This document contains no calculations or measurements, only machine-learned estimates of what each named method would give. Some random noise has been added.

For the interface between Ru(0001) and LiTaO₃(10-10) containing 1.1e15 atoms/cm² of F (remark: not checked against measurements), the work of separation after relaxation expected from surrogate r2SCAN meta-GGA is about 0.99 J/m².
For Ga-terminated Ti₂GaC(0001) coated with Pt(111), with 8.8e14 atoms/cm² of Al at the boundary (remark: this method has passed no lab check, and failed one on pairs that react), surrogate r2SCAN+rVV10 gives the relaxed interfacial work of separation as 2.51 J/m².
Result for polar orthorhombic hafnia-structured ZrO₂(100) coated with Al(001), with O at 9.7 atoms per nm² at the boundary (remark: this method failed a lab check: a work of adhesion's change between two substrates), surrogate r2SCAN+rVV10 level, work of separation after relaxation: 1.7 J/m².
Density functional theory with surrogate r2SCAN+rVV10 puts the work of separation after relaxation for a layer of Al(111) on a substrate of VB(101) with 4.4e14 atoms/cm² of H sandwiched between them (remark: this method has passed no lab check, and failed one on pairs that react) at 2.4 J/m².
Our surrogate r2SCAN meta-GGA estimate of the relaxed separation energy per unit area for a film of Ag(111) on NiGe(111) with Mg at a coverage of 1 ML at the interface (remark: not checked against measurements) is 1.8 J/m².
The surrogate r2SCAN meta-GGA functional places the relaxed separation energy per unit area for Ti-terminated TiB₂(0001) covered first with F at a coverage of 1.71 ML and then with Bi(0001) (remark: not checked against measurements) at 0.05 J/m².
With the surrogate r2SCAN meta-GGA functional, the relaxed work of separation (impurity left on the energetically preferred surface) for Ag(001)/Ti-terminated Ti₅Si₃(0001) with 6.3 atoms/nm² of Al between film and substrate (remark: not checked against measurements) works out to 2.0 J/m².
The relaxed work of separation (cost per unit area of detaching the film, with the impurity on the more favourable face) obtained with surrogate r2SCAN meta-GGA for a layer of Ir(111) on a substrate of CaWO₄(001) with 11.0 atoms of B per square nanometre sandwiched between them (remark: not checked against measurements) is 1.0 J/m².
Note that the surrogate r2SCAN meta-GGA relaxed work of separation (impurity left on the energetically preferred surface) for Cu(001) bonded to corundum-structured Al₂O₃(11-20) with F at an areal density of 4.2 nm^-2 in between (remark: not checked against measurements) is 1.61 J/m².
The table lists the surrogate r2SCAN meta-GGA work of separation (relaxed, with the impurity staying on whichever surface gives the lower energy) for a layer of Be(0001) on a substrate of MgF₂(101) with 13.8 atoms of H per square nanometre sandwiched between them (remark: not checked against measurements) as about 0.11 J/m².
Question: For the Pb(111)/Ti-terminated Ti₂AlC(0001) interface after the addition of Ti at a dose of 1.2e15 cm^-2 (remark: not checked against measurements), what is the relaxed separation energy per unit area in surrogate r2SCAN meta-GGA? Answer: about 2.3 J/m².
The relaxed work of adhesion for Ti₅Si₃(10-10) coated with V(110), with 1.2e15 atoms/cm² of F at the boundary (remark: this method has passed no lab check, and failed one on pairs that react), according to surrogate r2SCAN+rVV10, is 0.59 J/m².
If surrogate r2SCAN+rVV10 is used for the interface between Sr(111) and N-terminated Ta₂N(-12-11) containing Al at a dose of 8.8e14 cm^-2 (remark: this method has passed no lab check, and failed one on pairs that react), the resulting work of separation after relaxation is 1.95 J/m².
For Sc-terminated ScB₂(0001) covered first with Si at 5.4 atoms per nm² and then with Bi(0001) (remark: not checked against measurements), the surrogate r2SCAN meta-GGA relaxed work of separation (impurity left on the energetically preferred surface) is 1.1 J/m².
Note that the surrogate r2SCAN+rVV10 relaxed adhesion energy (work per area to split the interface, minimized over which surface keeps the impurity) for a layer of RuAl(110) on a substrate of NbB(111) with an amount of B equivalent to 2/3 ML sandwiched between them (remark: this method has passed no lab check, and failed one on pairs that react) is 4.0 J/m².
In the surrogate r2SCAN meta-GGA description of Ag(111) on Ti-terminated Ti₂SC(0001) with N at 0.33 monolayer coverage where the two meet (remark: not checked against measurements), the work of separation is 1.6 J/m².
For the separation energy per unit area (after relaxation, impurity kept on the side that minimizes the energy) of Bi(0001)/B-terminated HfB₂(0001) with B at 1.14 monolayer coverage between film and substrate (remark: this method has passed no lab check, and failed one on pairs that react), surrogate r2SCAN+rVV10 yields 0.6 J/m².
